rhombohedral LaYBr₂F₄(011̄5) surface (space group R32) was studied in ML-r²SCAN, where its γ_surf equals 0.34 J/m². Within ML-r²SCAN, tetragonal Te₈RbSi₇Sb₁₆(100) surface (space group I4̄) is found to have a γ_surf of 0.24 J/m².